Estimates for ideal, clean interfaces

At the ML-estimated r2SCAN+rVV10 level, P63/mmc C(0001) on F-43m BN(100) (remark: this method failed a lab check: work of separation) shows an ideal work of separation of 0.44 J/m2.